Estimates for ideal, clean interfaces

Q: What does ML-predicted r²SCAN+rVV10 give for the Fm-3m Pd(100)/Pnma BaCu₂S₂(101) interface (remark: this method failed a lab check: work of separation)?
A: The W_sep is 2.1 J m⁻².

Q: What does ML-predicted r²SCAN+rVV10 give for R32 Ni3Se2(01-12) on Fm-3m YSb(100)?
A: The W_sep is 0.6 J m⁻².

Q: What does ML-predicted r²SCAN+rVV10 give for the P6₃/m Nb₃S₄(11-20)/Fm-3m TmN(100) interface (remark: this method failed a lab check: work of separation)?
A: The W_sep is 1.1 J m⁻².

Q: What does ML-predicted r²SCAN+rVV10 give for the Im-3m Fe(110)/Cmcm KCuO₂(010) interface (remark: this method failed a lab check: work of separation)?
A: The W_sep is 0.4 J m⁻².

Task: estimate the ML-predicted r²SCAN+rVV10 result for the Pm-3m LuPd(100)/R-3 NaBiO₃(0001) interface (remark: this method failed a lab check: work of separation).
Answer: W_sep 7.5 J m⁻²

Q: What does ML-predicted r²SCAN+rVV10 give for the Pm-3m NiAl(110)/Fd-3m LaRu₂(110) interface?
A: The W_sep is 3.1 J m⁻².

Q: What does ML-predicted r²SCAN+rVV10 give for the Pnma Ni₂Ge(001)/P3₁21 BeF₂(10-10) interface (remark: this method failed a lab check: work of separation)?
A: The W_sep is 0.6 J m⁻².

Q: What does ML-predicted r²SCAN+rVV10 give for the Fd-3m LiZn(111)/P4mm PbTiO₃(100) interface (remark: this method failed a lab check: work of separation)?
A: The W_sep is 1.6 J m⁻².